Estimates from a network trained on simulations for possibly hypothetical materials.

When cubic TiPtGe(110) on top of B2 NdZn(110), lattice match 4 is calculated with ML-r²SCAN+rVV10, the shortest interatomic distance across the interface is 2.59 angstrom. We ran ML-r²SCAN+rVV10 on γ-Li3PO4(101) on top of cubic CaSe(100) and found that its shortest interatomic distance across the interface is 2.35 angstrom. When hexagonal Cr2AlC(0001) on top of hexagonal MoSe2(0001) is calculated with ML-r²SCAN+rVV10, the shortest interatomic distance across the interface is 2.38 angstrom. We ran ML-r²SCAN+rVV10 on I-43m Ca4Al6O13(100) on Fm-3m Pt(111), fit 4 and found that its shortest interatomic distance across the interface is 2.00 angstrom.